Estimates for ideal, clean interfaces

F-43m BeTe(111)A on F-43m CuBr(111)A by surrogate r2SCAN+rVV10 => work of separation 1.2 J/m²
Pd(111)/RuSi(110) by surrogate r2SCAN+rVV10 (remark: this method has passed no lab check, and failed one on pairs that react) => work of separation 4.1 J/m²
HfS$_2$(0001) deposited on Ba$_3$P$_2$O$_8$(0001) by surrogate r2SCAN+rVV10 => work of separation 0.3 J/m²
I4/mcm Ta2Si(211) on Fm-3m TiC(100) by surrogate r2SCAN+rVV10 => work of separation 3.2 J/m²